Surrogate-model predictions

| crystal | functional | remark | W_sep [J m⁻²] |
|---|---|---|---|
| R-3m BaTiF6(10-10) on R-3c Ga2O3(01-12) | ML-estimated r²SCAN+rVV10 | - | 0.63 |
| LaCd(100)/SnF4(001) interface | ML-estimated r²SCAN+rVV10 | this method failed a lab check: work of separation | 4.83 |